# Predictions of a model fitted to DFT (not calculations)

With ML-r2SCAN+rVV10, we obtain for Ca₈InBi₄As₃ (space group R32, no. 155) an incompressibility of 40.4 GPa. With ML-DFT (r2SCAN), we obtain for KGd(CO₃)₂ (space group C2/c, no. 15) an incompressibility of 56 GPa.